| crystal | space group | system | theory | remark | result |
|---|---|---|---|---|---|
| amorphous Al35Ge16Ti49 | - | - | ML-r²SCAN+rVV10 | a learned potential made the glass | Young's modulus of elasticity 130 GPa |
| Sc₃Si₉B₃₆C | R3m | - | ML-DFT-r2SCAN | - | m_h 0.82 mₑ |
| KTaO₃/CaZrO₃, pseudomorphic on K₀.₅Ag₀.₅Ta₀.₇₅Sb₀.₂₅O₃(001) | - | - | an ML model of a dielectric-dependent hybrid+SOC | this method failed a lab check | conduction-band edge of the second layer above that of the first layer 2.17 eV |
| InAs/In₀.₈₁₂₅Al₀.₀₆₂₅Ga₀.₁₂₅P, pseudomorphic on In₀.₉₃₇₅Ga₀.₀₆₂₅As(001) | - | - | ML-HSE06+SOC | this method failed a lab check | valence-band edge of the first layer above that of the second layer 0.24 eV |
| Ti₂Ni₉Ge | P4/mmm | (001) surface plane | ML-DFT-r2SCAN | - | vacuum work function 4.72 eV |
| melt-quenched amorphous Ta₂O₅-Y₂O₃ (molar ratio 79:21) | - | - | ML-r²SCAN+rVV10 | a learned potential made the glass | volumetric mass density 7.32 g/cm3 |
| Ag₃TeS₃Cl | R3m | - | ML-DFT-HSE06 | - | predicted band gap 2.26 eV |
| Zr₃ZnN | Cmcm | - | ML-DFT-r2SCAN | - | bulk modulus B_0 144 GPa |
| Ge/In₀.₁₂₅Ga₀.₈₇₅P₀.₈₁₂₅Sb₀.₁₈₇₅, pseudomorphic on InP(001) | - | - | ML-HSE06+SOC | this method failed a lab check | conduction-band edge of the second layer above that of the first layer 0.39 eV |
| Cs6NiSi2Se8 | P-1 | - | ML-r²SCAN+rVV10 | - | electron band mass 9.0 mₑ |
| Cs₂AuBi | P4₂/m | - | ML-DFT-r2SCAN | - | shear modulus G 5.0 GPa |
| ZnSe/MgTe₀.₅₆₂₅Se₀.₄₃₇₅, pseudomorphic on AlP₀.₅Sb₀.₅(001) | - | - | ML-HSE06+SOC | this method failed a lab check | valence-band edge of the first layer above that of the second layer -0.21 eV |
| LaMnSbO₆ | Pna2₁ | - | ML-r²SCAN+U | - | m_h 6.1 mₑ |
| Ti3Se2 | I4/mmm | Ti and Se on each other's sites, charge: 0 | ML-r²SCAN+rVV10 | - | defect formation energy E_form of a closely spaced antisite pair 4.41 eV |
| bilayer TaF₄ | - | - | ML-r²SCAN+rVV10 | this method failed a lab check | separation energy per unit area 0.444 J m⁻² |
| film of HgIn (01-12) on CaSb₂O₆ (10-12) | - | - | ML-r²SCAN+rVV10 | this method failed a lab check | work of separation per unit area 1.04 J m⁻² |
| Ge (110) on an YCuS₂ (100) substrate | - | - | ML-r²SCAN+rVV10 with HSE06 band edges | - | valence-band edge of the film above that of the substrate 1.76 eV |
| Ta₄Mo₃Ir | Im-3m | - | ML-r²SCAN+rVV10 | - | bulk modulus B_0 265 GPa |
| Ti₂K₂O₅–ML WSe₂ interface | - | - | ML-r²SCAN with hybrid band edges | a learned potential made the glass; this method failed a lab check | conduction-band edge of the insulator above that of the semiconductor 2.17 eV |
| alpha-dibismuth trimolybdenum dodecaoxide | - | Cl_{O} defect | ML-r²SCAN with HSE06 band edges | further charges may be stable | trap level E_t − E_v (0/+) 2.79 eV |
| Th₃HfO₈ | P2/c | (111) surface plane | ML-DFT-r2SCAN | - | surface energy 1.00 J m⁻² |
| LaO(O₂) | Cmcm | (112) surface plane | ML-DFT-r2SCAN | - | VBM depth below vacuum 5.02 eV |
| Ca₂In₃Ag | Pmm2 | - | ML-DFT-r2SCAN | - | predicted band gap 0.00 eV |
| ZrO₂/crystalline AlTc interface | - | - | ML-DFT-r2SCAN | a learned potential made the glass; this method failed a lab check | effective work function 3.96 eV |